compound  symmetry  functional  predicted Eg [eV]
AtBa2HO  C2/m  ML-hybrid DFT (HSE06)  3.94